Output of a DFT surrogate:

Compound; Method; GB segregation free energy [eV]
Br solute in Cu at 700 K; ML-DFT (r2SCAN); -1.1
Fe in Al at 750 K; ML-DFT (r2SCAN); -0.3
Tl solute in Ag at 500 K; ML-DFT (r2SCAN); -0.3
P solute in Al at 900 K; ML-DFT (r2SCAN); -0.6
Rh solute in Co at 600 K; ML-DFT (r2SCAN); -0.2
Mg solute in Al at 550 K; ML-DFT (r2SCAN); -0.3
Hg impurity in HCP Co at T = 550 K; ML-DFT (r2SCAN); -0.6
Ti impurity in HCP Co at T = 650 K; ML-DFT (r2SCAN); -0.3